# Machine-learning estimates for possibly hypothetical materials

hexagonal CdS(11-20) on K2PtS2(001)
functional: ML-r2SCAN+rVV10
remark: this method failed a lab check
work of separation W_sep: 0.34 J/m^2